Q: What does ML-r2SCAN give for AuC2Y4 (Cmcm)?
A: The estimated band gap is 0.0 eV.

Q: What does ML-HSE06 + spin-orbit coupling give for GaAsP (P content 12.5%)/InGaAs (In content 37.5%), strained to Ge (110) (remark: this method failed a lab check)?
A: The conduction band lineup (In0.375Ga0.625As measured from GaAs0.875P0.125) is -0.3 eV.

Q: What does ML-r2SCAN give for MnPd6Pt5 (Cmmm)?
A: The ρ(300 K) is 16 μΩ·cm.

Q: What does ML-r2SCAN+U and HSE06 give for Ni(InO)2(PO4)2·4H2O (I4/m)?
A: The ε_inf is 2.7.

Task: estimate the ML-r2SCAN+U result for Cu2F7Fe3O9Te3 (Pna21) (remark: without LO-TO splitting).
Answer: highest-frequency Γ mode without LO–TO splitting 833 cm-1

Task: estimate the ML-r2SCAN result for NaCu7Ga8O16 (R3).
Answer: high-frequency dielectric constant ε∞ (r2SCAN) 5.1

Q: What does ML-HSE06 give for Be2CdS3 (Imm2)?
A: The estimated band gap is 3.7 eV.

Q: What does ML-r2SCAN give for the interface between RuO2 and InP (110)?
A: The interfacial energy σ is -2.6 J/m2.

Q: What does ML-r2SCAN give for amorphous silicon titanium oxynitride (Ti/(Si+Ti) = 0.33, N/(N+O) = 0.33) (remark: a learned potential made the glass)?
A: The estimated gap with tail states is 2.0 eV.

Q: What does ML-r2SCAN give for a dilute Ta dopant in iridium (Ir) (Fm-3m)?
A: The solution energy relative to the elemental solute is -2.3 eV.

Q: What does ML-r2SCAN give for the (112) face of PtTa5Zn2 (P-4m2)?
A: The specific surface energy is 2.4 J/m2.

Q: What does ML-r2SCAN give for K2Li3S5Zr (Cmcm) (remark: without LO-TO splitting)?
A: The highest-frequency Γ mode without LO–TO splitting is 499 cm-1.